Properties predicted by machine learning for real and hypothetical materials.

When AgSnIrS4 (Imma) is calculated with ML-r²SCAN, the vibrational Helmholtz energy A_vib at 100 K is 36 meV atom⁻¹.

When Y3InN4 (Pm-3m) is calculated with ML-r²SCAN, the vibrational Helmholtz energy A_vib at 100 K is 51 meV atom⁻¹.